Provenance: each value below was estimated by a machine-learned model emulating the named method, and none was calculated or measured. Some random noise has been added.

With ML-HSE06 hybrid DFT, the pair binding energy (energy cost of separating the pair) for neutral pair from neutral constituents for a Se–Zn defect pair (Se_Ge–Zn_Ge) in Ge is 1.87 eV.
When an overlayer of CuAu(101) on Ru-terminated RuSi(111) with boron at a dose of 2.9e14 cm^-2 at the buried interface (remark: not checked against measurements) is treated with ML-r2SCAN meta-GGA, the work of separation is 2.1 J m⁻².
For the bulk-to-interface segregation energy for an extra chromium atom between lattice sites placed at the TiRu-on-Si(001) interface (remark: an idealized interface), the ML-r2SCAN meta-GGA value is -2.5 eV.
Our ML-HSE06 hybrid DFT estimate of the binding energy (positive if they attract) (between neutral defects) for interstitial Pt next to interstitial W in diamond-cubic Ge (Fd-3m) is about 1.17 eV.
With ML-HSE06 hybrid DFT, the association energy (energy released on pairing) for neutral defects for a Cu$_{i}$-N$_{Si}$ pair in zincblende Si$_{0.5}$Ge$_{0.5}$ (No. 216, long-range-ordered alloy) is 1.4 eV.
The short answer is that the ML-HSE06 hybrid DFT E$_{bind}$ (isolated defects minus complex) for neutral defects for the Ba-Mo pair (BaHf–MoHf) in o-HfO$_{2}$ (Pca2$_{1}$, no. 29) is 2.3 eV.
The ML-HSE06 hybrid DFT E_b for neutral defects (positive if bound) for a Sc interstitial neighboring a Se-for-O substitution in rutile SnO₂ (P4₂/mnm) is 0.33 eV.
In the ML-HSE06 hybrid DFT description of a vacant site bordered by two Zn and one Be in substitutional positions in diamond cubic Si (Fd$\bar{3}$m), the cluster binding energy (isolated neutral vacancy and dopants minus the neutral cluster) is 4.99 eV.
ML-HSE06 hybrid DFT E_bind (positive means attraction) for neutral defects for Ga on Ge's site next to interstitial Cr in zinc-blende SiGe (F-43m, an ordered alloy): 1.01 eV.
Note that the ML-r2SCAN+rVV10 relaxed separation work for the Cr(110)-on-α-cristobalite-type SiO₂(111) interface carrying 3.8 atoms of hydrogen per square nanometre (remark: this method failed a lab check: a work of adhesion's change between two substrates) is 1.09 J m⁻².
For a vacancy decorated with one Sb and one S on adjacent substitutional sites in diamond-cubic Ge (Fd-3m), the total complex binding energy (summed formation energies of the neutral constituents minus that of the neutral cluster) at the ML-HSE06 hybrid DFT level of theory is about 3.3 eV.
Based on ML-HSE06 hybrid DFT, the E_bind for neutral pair from neutral constituents (positive if bound) for a defect pair of a chromium interstitial defect and vanadium on the silicon site in β-Si3N4 (P63/m, No. 176) is estimated at about 1.8 eV.
The table lists the ML-HSE06 hybrid DFT binding energy Eb (positive if bound) for neutral defects for a vacancy of Hf next to interstitial Pd in HfZrO4 (Pc, an ordered alloy) as about 9.2 eV.
In ML-r2SCAN+rVV10, the relaxed separation energy per unit area associated with an interface holding a sheet density of 3.5e14 chlorine atoms per cm² between Al₃Sc(111) and C49-type TiSi₂(010) (remark: this method has passed no lab check, and failed one on pairs that react) is 0.9 J m⁻².
In the case of the Rh(001)/Ti₂N(111) junction incorporating carbon at a coverage of 1 ML (remark: this method has passed no lab check, and failed one on pairs that react), the relaxed adhesion energy (work per area to split the interface, minimized over which surface keeps the impurity) from ML-r2SCAN+rVV10 is about 3.74 J m⁻².
Evaluating the binding energy (positive if they attract) (between neutral defects) for the Bi–C complex (Bi(N)–C(i)) in beta-Si3N4 with ML-HSE06 hybrid DFT gives -0.6 eV.
Going by ML-r2SCAN meta-GGA, the best-site segregation energy (interface minus semiconductor interior) for substitutional gallium in the interfacial region of HfSn/Ge(001) (remark: an idealized interface) should be -0.42 eV.
